Estimated by a model fitted to DFT

Calculations on Ge on Ga's site next to Mo on Ga's site in wurtzite GaN (P63mc) with surrogate DFT-HSE06 yield a binding energy Eb for Ge_Ga^+1 + Mo_Ga^0 → (Ge_Ga–Mo_Ga)^+1 (positive if bound) of 0.06 eV.